According to ML-DD-RSH-CAM, a Li atom occupying a Mg lattice site (Li$_\text{Mg}$) in orthorhombic magnesium metagermanate (MgGeO$_{3}$) in No. 63 (remark: further charges may be stable) has a (-/0) acceptor level above the valence band of 2.04 eV.
At the ML-DD-RSH-CAM level, Li on Ca's site in CaSb2O6 in P-31m (remark: further charges may be stable) shows a (-/0) acceptor level above the valence band of 2.48 eV.
At the ML-DD-RSH-CAM level, a Mg self-interstitial (Mg$_\text{i}$) in tetragonal CdMgTe$_{2}$ in No. 122 (remark: further charges may be stable) shows a (-/0) acceptor level above the valence band of 2.95 eV.
At the ML-r2SCAN with HSE06 band edges level, the O vacancy (V$_\text{O}$) in rhombohedral scandium oxyfluoride (ScOF) in No. 166 (remark: further charges may be stable) shows a (-/0) acceptor level above the valence band of 5.69 eV.
According to ML-r2SCAN with HSE06 band edges, a Ni atom occupying a Zn lattice site (Ni$_\text{Zn}$) in spinel ZnSc$_{2}$S$_{4}$ (remark: further charges may be stable) has a (-/0) acceptor level above the valence band of 1.41 eV.
According to ML-hybrid DFT (HSE06), a N atom occupying a S lattice site (N$_\text{S}$) in tetragonal germanium disulfide (GeS$_{2}$) in No. 142 (remark: further charges may be stable) has a (-/0) acceptor level above the valence band of 1.24 eV.
At the ML-r2SCAN with HSE06 band edges level, a W atom occupying a Nb lattice site (W$_\text{Nb}$) in orthorhombic CsNbB$_{2}$O$_{6}$ in No. 31 (remark: further charges may be stable) shows a (-/0) acceptor level above the valence band of 4.33 eV.
At the ML-r2SCAN+rVV10 with HSE06 band edges level, Se on the Bi site (Se$_\text{Bi}$) in monoclinic LaBiSe$_{3}$ in No. 11 (remark: further charges may be stable) shows a (-/0) acceptor level above the valence band of 0.78 eV.
At the ML-r2SCAN with HSE06 band edges level, Al on Si's site in TiFeRuSi in F-43m (remark: further charges may be stable) shows a (-/0) acceptor level above the valence band of 0.00 eV.
At the ML-r2SCAN+rVV10 with HSE06 band edges level, a Te atom occupying a Se lattice site (Te$_\text{Se}$) in hexagonal Rb$_{2}$Se$_{2}$ in No. 189 (remark: further charges may be stable) shows a (-/0) acceptor level above the valence band of 1.84 eV.
At the ML-r2SCAN+rVV10 with HSE06 band edges level, the Al vacancy (V$_\text{Al}$) in hexagonal aluminum monoselenide (AlSe) in No. 194 (remark: further charges may be stable) shows a (-/0) acceptor level above the valence band of 0.33 eV.
At the ML-r2SCAN with HSE06 band edges level, a C atom occupying an O lattice site (C$_\text{O}$) in orthorhombic barium disilicate (remark: further charges may be stable) shows a (-/0) acceptor level above the valence band of 3.62 eV.
At the ML-hybrid DFT (HSE06) level, Be on the Zn site (Be$_\text{Zn}$) in tetragonal ZnBeO$_{2}$ in No. 122 (remark: further charges may be stable) shows a (-/0) acceptor level above the valence band of 4.86 eV.
According to ML-hybrid DFT (HSE06), C on Sb's site in YNiSb in F-43m (remark: further charges may be stable) has a (-/0) acceptor level above the valence band of 0.03 eV.
At the ML-r2SCAN with HSE06 band edges level, the Li vacancy (V$_\text{Li}$) in tetragonal Li$_{4}$Be$_{3}$ZnP$_{4}$Se$_{16}$ in No. 111 (remark: further charges may be stable) shows a (-/0) acceptor level above the valence band of 0.64 eV.
According to ML-hybrid DFT (HSE06), a Sb atom occupying a S lattice site (Sb$_\text{S}$) in monoclinic GeSeS in No. 14 (remark: further charges may be stable) has a (-/0) acceptor level above the valence band of 1.65 eV.
According to ML-hybrid DFT (HSE06), Te on I's site in Rb2(OH)I in P4mm (remark: further charges may be stable) has a (-/0) acceptor level above the valence band of 2.19 eV.
At the ML-r2SCAN with HSE06 band edges level, a Ni atom occupying a Ga lattice site (Ni$_\text{Ga}$) in tetragonal Ga$_{2}$SnO$_{4}$F$_{2}$ in No. 123 (remark: further charges may be stable) shows a (-/0) acceptor level above the valence band of 2.09 eV.
According to ML-hybrid DFT (HSE06), the B vacancy (V$_\text{B}$) in monoclinic KBaBO$_{3}$ in No. 12 (remark: further charges may be stable) has a (-/0) acceptor level above the valence band of 2.40 eV.
According to ML-r2SCAN with HSE06 band edges, a Sn atom occupying a B lattice site (Sn$_\text{B}$) in hexagonal Sr$_{3}$(BO$_{3}$)P in No. 194 (remark: further charges may be stable) has a (-/0) acceptor level above the valence band of 1.40 eV.
According to ML-r2SCAN with HSE06 band edges, Tl on Sn's site in Sn7GeO16 in Immm (remark: further charges may be stable) has a (-/0) acceptor level above the valence band of 1.04 eV.
According to ML-DFT (r2SCAN), Ga on the Sb site (Ga$_\text{Sb}$) in monoclinic Mg$_{12}$GaBi$_{7}$Sb$_{2}$ in No. 14 (remark: further charges may be stable) has a (-/0) acceptor level above the valence band of 0.13 eV.
At the ML-r2SCAN+rVV10 with HSE06 band edges level, the Be vacancy (V$_\text{Be}$) in monoclinic Be$_{2}$HgGeTe$_{2}$S$_{2}$ in No. 5 (remark: further charges may be stable) shows a (-/0) acceptor level above the valence band of 0.18 eV.
At the ML-hybrid DFT (HSE06) level, an As atom occupying a Te lattice site (As$_\text{Te}$) in orthorhombic tin telluride (SnTe) in No. 62 (remark: further charges may be stable) shows a (-/0) acceptor level above the valence band of 0.00 eV.